Formula  Symmetry  Theory  Maximum energy harvesting figure of merit [GPa]
Al₂CaZnSi₂N₆  P1, No. 1  ML-r²SCAN  9.00
Li₃PSe₂S₂  Pmn2₁, No. 31  ML-r²SCAN  1.18
Ba2Na3Zn4W3N11  I-42m  ML-r²SCAN  0.79
caesium tetrafluoroaluminate (CsAlF₄)  P6̄2m, No. 189  ML-r²SCAN  0.10
SrSc₃Sb₃At₂Pd₃  F4̄3m, No. 216  ML-r²SCAN  0.09
Rb₃SbS₃  P2₁3, No. 198  ML-r²SCAN  0.00
Cu2GeTe3  Cc  ML-r2SCAN+rVV10 and r2SCAN  0.20
SrCaAuP  F-43m  ML-r2SCAN+rVV10 and r2SCAN  0.11
AgAlHo4S8  F-43m  ML-r2SCAN and HSE06  0.37
Nb2Ni2GaBi  I-42d  ML-r²SCAN  0.59
BaYON  Pca21  ML-r²SCAN  26.43
CdHgTe₂  Cm, No. 8  ML-r2SCAN+rVV10 and r2SCAN  0.12
SnMgK₂S₄  I4̄, No. 82  ML-r2SCAN+rVV10 and r2SCAN  9.43
MgCaSrP₂  Cmc2₁, No. 36  ML-r2SCAN+rVV10 and r2SCAN  5.80
Na₃AsSe₃  P2₁3, No. 198  ML-r²SCAN  0.07
CdAl₂P₂O₈F₂  P2₁2₁2₁, No. 19  ML-r²SCAN  1.78
Al₆Ba₄Cs₆SiTe₄Se₁₀  P3, No. 143  ML-r²SCAN  0.37
MoPbGaO₆  P4₂nm, No. 102  ML-r2SCAN+U and HSE06  0.82
RuInSbO₆  P4₂nm, No. 102  ML-r2SCAN and HSE06  0.24
Ga₈Te₃Se₈S  I4₁md, No. 109  ML-r2SCAN+rVV10 and r2SCAN  0.10
In₃NaSb₂Te₂  P4̄m2, No. 115  ML-r2SCAN+rVV10 and r2SCAN  0.00
V₂Mg₄O₉  P2₁, No. 4  ML-r²SCAN  4.47
Ga7AlP8  F-43m  ML-r²SCAN  0.19
SnCdAg₂SeS₃  Cm, No. 8  ML-r2SCAN+rVV10 and r2SCAN  1.78
ZrMnGeO₆  P4₂nm, No. 102  ML-r2SCAN+U and HSE06  1.24
MoMg₃P₄  Pmn2₁, No. 31  ML-r²SCAN  1.59
AlInHgTe₂Se₂  P1, No. 1  ML-r2SCAN+rVV10 and r2SCAN  0.83
Al₂SbP  I4̄2d, No. 122  ML-r²SCAN  0.02
Ag₃Ga₂InMg₆Te₁₂  I4̄2m, No. 121  ML-r2SCAN+rVV10 and r2SCAN  0.17
Be₄SeO₃  R3m, No. 160  ML-r2SCAN+rVV10 and r2SCAN  1.61
TaTiLaS₆  C2, No. 5  ML-r²SCAN  0.73
BiInNi₂Ti₂  I4̄2d, No. 122  ML-r²SCAN  3.09